formula  symmetry  case  theory  E_vac − E_CBM [eV]
monoclinic Ca1 O5 Te2  #14  (100)-oriented surface, from the bulk band edges  ML-r2SCAN meta-GGA  3.1
Ba3Sc4O9  R-3c  (01-18) surface, from the bulk band edges  ML-r2SCAN meta-GGA  0.4
GdCd3TeI6Br  Pm  (100) surface, from the bulk band edges  ML-HSE06 hybrid DFT  3.8
tetragonal Ag1 Ga1 Hg2 Se4  #121  (001)-oriented surface, from the bulk band edges  ML-r2SCAN+rVV10  5.3
tetragonal Al1 Cr1 O6 Sr2  #139  (110)-oriented surface, from the bulk band edges  ML-r2SCAN+U  4.6
Rb2AgCl3  Pnma  (100) surface, from the bulk band edges  ML-HSE06 hybrid DFT  1.8
monoclinic Lu6 O17 Si4  #13  (001)-oriented surface, from the bulk band edges  ML-HSE06 hybrid DFT  0.8
triclinic Ag3 Mg6 P2 S8 Te3  #1  (011)-oriented surface, from the bulk band edges  ML-r2SCAN meta-GGA  4.5
SrSe3  P-421m  (102) surface, from the bulk band edges  ML-HSE06 hybrid DFT  3.6
triclinic Cr1 F5 Rb2  #2  (2-21)-oriented surface, from the bulk band edges  ML-r2SCAN meta-GGA  1.9
rhombohedral B6 Ca2 Cd1 O12  #148  (0001)-oriented surface, from the bulk band edges  ML-r2SCAN meta-GGA  0.9
rhombohedral Be1 Cd1 Te2  #160  (11-20)-oriented surface, from the bulk band edges  ML-r2SCAN+rVV10  3.4
monoclinic Ag1 F6 Mg1 Ni1  #15  (010)-oriented surface, from the bulk band edges  ML-HSE06 hybrid DFT  6.1
orthorhombic Ga4 Mn1 O8 Ta1  #65  (111)-oriented surface, from the bulk band edges  ML-r2SCAN+U  4.0
C4H12N2O10P2Ti2  P21/c  (011) surface, from the bulk band edges  ML-HSE06 hybrid DFT  3.1
monoclinic Cl2 Mg2 O6 Se2 Sr1  #4  (10-1)-oriented surface, from the bulk band edges  ML-r2SCAN meta-GGA  2.2